Surrogate-model predictions

## monoclinic HfO2, Si substituting for Hf and one Ag atom in place of a host Hf atom on neighbouring sites
estimated HSE06 results
binding energy associated with Ag_Hf(-3) + Si_Hf(0) → Ag_Hf–Si_Hf(-3): 0.99 eV

## 4H-SiC [P63mc], H_i defect with the K_C substitutional defect as its nearest neighbour
surrogate HSE06 results
binding energy (positive if they attract) (Fermi level at the conduction band's bottom): 0.26 eV